Estimates, from a fitted model

# ML-estimated rigidity modulus [GPa]; ML-estimated atomic volume [Å³]; ML-estimated highest Γ-point phonon frequency [cm⁻¹]
ZrTl3NCl4 11.1, 26, 564
MgNF5 14.7, 13.2, 1090
WC0.9Zr0.1 231, 11.1, 739
lithium iron fluoride LiFeF4 34.3, 11.1, 622
Na2Zn2SiO5 34.5, 12.7, 932
Gd1.2La0.8Ni7 54, 14.7, 284
cadmium germanide Cd2Ge 25.9, 23, 144
TeN 16.2, 19.7, 937
silver lutetium fluoride AgLu3F10 36.2, 13.1, 564
zinc bismuth iron oxide ZnBi2Fe2O7 43.8, 13.0, 685
VAu 69, 15.2, 226
BiSbS3 18.0, 25, 320
EuSn2 intermetallic 25.3, 28, 154
RbBaF3 17.4, 22, 288
B5.88Al0.12P 191, 8.9, 1040
Sr4Te3W2O16 29.3, 15.4, 898
MgC0.8In0.2O3 57, 9.9, 1515
Fe5Ir intermetallic 79, 12.5, 307
Ni0.4Se0.6Co 43.0, 13.8, 287
Al0.5Fe0.5HO2 84, 8.3, 1948
Mg2Si0.44Sn0.55Bi0.009P0.001 38.9, 24, 267
La2ZnGe2 43.3, 25, 216
Al(FeGe)6 81, 13.4, 364
TiCoNi intermetallic 72, 12.5, 343
K5RuF9 15.5, 16.9, 479
Cu2O4Si 54, 10.6, 955
rhodium ruthenium telluride Rh0.6365Ru0.0335Te2 47.2, 24, 216
Cu2Ga0.1Si0.9Se3 23.8, 21, 440
Be2GeTe4 23.4, 26, 502
La0.8Gd0.2BiW2O9 42.2, 14.1, 926
iron sulfide Fe3S7 109, 14.3, 470
BaIn2 intermetallic 22.4, 33, 136